Estimates, from a fitted model

For each compound: ML-estimated E_g [eV]; ML-estimated highest optical mode frequency [cm⁻¹]; ML-estimated bulk modulus [gigapascals]; ML-estimated formation enthalpy [eV/at.]; ML-estimated θ_D [K]
TlSb0.9As0.1S2: 1.74 340 19.5 -0.33 150
AgAs0.96In0.04Se2: 1.23 210 59 -0.14 210
Cs2S2O7: 7.35 1200 17.2 -1.9 190
Sr2Ni0.97Mg0.03MoS6: 0.69 450 59 -1.3 270
Zn2.04Cd0.96P2: 1.08 310 70 -0.30 290
Cs3In3ZnTe7: 1.87 200 16.3 -0.80 130
Sn0.5In0.5Te: 0.41 120 33.4 -0.33 170
Na2Ca0.97Cd0.03V4O12: 2.88 980 47.4 -2.5 390
LuAl0.01N0.99: 1.73 320 204 -2.0 470
K3PSI4: 2.40 380 11.5 -1.1 130
CsGeScSe4: 1.83 340 20.6 -1.2 170
Na2Ti2P2O11: 3.45 1200 86 -2.8 580
Sr4Dy2ZnCo2O11: 2.10 710 125 -2.8 390
RbB5PbO9: 3.13 1500 42.9 -2.4 360
Zn0.01Al0.99P0.99S0.01: 2.51 450 88 -0.8 520
Na3P0.94Sb0.06: 1.34 240 26.2 -0.48 340